ML-HSE06 gives Ba2Pd(PO4)2 (C2/m) an electronic permittivity of 2.8.
ML-r2SCAN+rVV10 predicts that amorphous Sn43Cu32W25 oxide (remark: a learned potential made the glass) has a density of 6.4 g/cm³.
ML-r2SCAN+rVV10 gives AlB2-type ThNi2 (10-11) on a rock-salt CdO (100) substrate (remark: this method failed a lab check) a work of separation of 2.5 J/m².
ML-r2SCAN gives Ca6Ga2Al (Immm) a bulk modulus of 30 GPa.
ML-HSE06 predicts that a N dopant on a P site (N(P)) in BaGe2P2 (P4_2mc) (remark: further charges may be stable) has a transition level above valence band (0/-1) of 1.4 eV.
ML-r2SCAN with HSE06 band edges predicts that a ScGa/Si (111) Schottky junction, with S segregated at the interface (remark: this method failed a lab check) has an electron barrier of 0.3 eV.
ML-r2SCAN predicts that SrMo on amorphous ZrO2 (remark: a learned potential made the glass) has a unrelaxed work of separation of 2.9 J/m².
ML-r2SCAN+rVV10 gives orthorhombic Rb2S5 (001) on a rock-salt LiF (100) substrate (remark: this method failed a lab check) a work of separation of 0.2 J/m².
ML-r2SCAN with HSE06 band edges gives a RhBi2/Ga2AsSb (001) Schottky junction (remark: this method failed a lab check) an electron barrier of 0.2 eV.
ML-r2SCAN gives La5Si5Ni3Sb5Rh2 (C2) an estimated band gap of 0.0 eV.
ML-r2SCAN with HSE06 band edges gives a Si dopant on an As site (Si(As)) in BaMg5As4 (P-3m1) (remark: further charges may be stable) a transition level above valence band (0/-1) of 0.3 eV.
ML-r2SCAN+rVV10 predicts that a dilute Al solute in Sb (R-3m) has a heat of solution from its element of 0.3 eV.